{"formula": "ordered ZnTe0.5S0.5", "sg": "P3m1, no. 156", "case": "neutral vacancy on the S sublattice, S-rich limit", "xc": "ML-r2SCAN+rVV10", "defect formation enthalpy ΔH_f [eV]": 3.73}